Machine-learning estimates, not calculations

| Compound | Space group | Case | Theory | Migration barrier [eV] |
|---|---|---|---|---|
| zinc-blende GaP | - | Luᵢ migration, q = +3 | ML-estimated hybrid DFT (HSE06) | 1.88 |
| 3C-SiC | - | Mgᵢ migration, q = +2 | surrogate DFT (r2SCAN) | 2.42 |
| ordered crystalline ZnGaInO₄ | - | Sᵢ migration, q = -2 | ML-hybrid DFT (HSE06) | 1.16 |
| cuprite Cu₂O | - | Bᵢ migration, q = -1 | ML-estimated DFT (r2SCAN) | 1.13 |
| hexagonal La₂O₃ | - | Agᵢ migration, q = +2 | ML-predicted DFT (r2SCAN) | 1.17 |
| ZnO | P63mc | Zr migration by the interstitial mechanism, wurtzite, charge +2 | ML-predicted DFT (r2SCAN) | 1.25 |
| rock-salt MgO | - | Tiᵢ migration, q = +3 | surrogate hybrid DFT (HSE06) | 1.67 |
| ordered zinc-blende In₀.₅Ga₀.₅As | - | Tiᵢ migration, q = +1 | estimated hybrid DFT (HSE06) | 0.99 |